Within ML-DFT (r2SCAN), Ge3 Hf2 (Fmmm) is found to have an E_f of -0.48 eV/atom.